Estimated by a model fitted to DFT

{"formula": "zirconium oxide (ZrO₂)", "sg": "P4₂/nmc, no. 137", "case": "migration of the Sb interstitial, tetragonal, charge state +5", "xc": "surrogate HSE06", "migration barrier [eV]": 2.77}
{"formula": "monoclinic HfO2", "sg": "P21/c", "case": "interstitial Cu next to interstitial Cu", "xc": "estimated HSE06", "remark": "shallow levels aren't counted", "(4+/3+) CTL above the VBM [eV]": 1.85}